F6 Li1 Na1 Np1 in P-31c, (10-11)-oriented surface
functional: ML-DFT-r2SCAN
E_surf: 0.42 J/m^2